The following values are all machine-learning estimates of the named functional's results, rather than calculations or measurements. Some random noise has been added.

The ML-r²SCAN data give the interfacial segregation energy for Ge substituting for Si placed at the a-HfSiO4-on-Si(100) interface (remark: an idealized interface; a learned potential made the glass) as 0.0 eV.
Within the ML-r²SCAN approximation, the segregation energy (final minus initial energy as the dopant leaves the semiconductor interior for the best interface site) for the O_i defect at the interface between TaSi2 and SiGe(110) (remark: an idealized interface) takes the value -0.8 eV.
In the ML-r²SCAN description of the Cl_i defect at the Fe3Si/Si(111) interface (remark: an idealized interface), the interfacial dopant segregation energy is -4.6 eV.
ML-r²SCAN predicts the best-site segregation energy for the CaGe (CrB type)/Si(110) heterointerface hosting substitutional Zn (remark: an idealized interface) to be -1.93 eV.
For reference, the ML-r²SCAN segregation energy (best interface site versus semiconductor bulk, negative values favour pile-up) for As at a site normally held by Si at the plane of contact between La and Si(111) (remark: an idealized interface) is -0.84 eV.
The value we adopt for the ML-r²SCAN best-site segregation energy of the Cu_i defect at the Si(100) face beneath a layer of Zr5Te4 (remark: an idealized interface) is -2.0 eV.
We report the ML-r²SCAN dopant segregation energy (positive if the dopant prefers the semiconductor interior to every interface site) for the a-PrYO3/Ge(100) interface with S on the Ge sublattice (remark: an idealized interface; a learned potential made the glass) as about -3.9 eV.
Modelling an extra Ti atom between lattice sites placed at the Gd-on-SiGe(110) interface (remark: an idealized interface) with ML-r²SCAN, one finds that the dopant segregation energy (positive if the dopant prefers the semiconductor interior to every interface site) is -3.8 eV.
Going by ML-r²SCAN, the interface segregation energy for a substitutional As atom at the buried interface of Mo3Ge (A15)-covered Si(110) (remark: an idealized interface) should be -0.8 eV.
The segregation energy per dopant atom that ML-r²SCAN assigns to the a-HfO2/Ge(100) heterointerface hosting a single Li interstitial (remark: an idealized interface; a learned potential made the glass) is about -2.4 eV.
Based on ML-r²SCAN, the minimum segregation energy (interface minus semiconductor interior, at the most favourable site) for Ni at an interstitial site at the buried interface of BaGe6 (relaxed from COD 4341768)-covered Si(100) (remark: an idealized interface) is estimated at -1.4 eV.
For reference, the ML-r²SCAN best-site segregation energy for the As_Si substitutional defect at the boundary between Si(100) and a film of a-Mg0.8Al0.2O1.1 (remark: an idealized interface; a learned potential made the glass) is -0.45 eV.
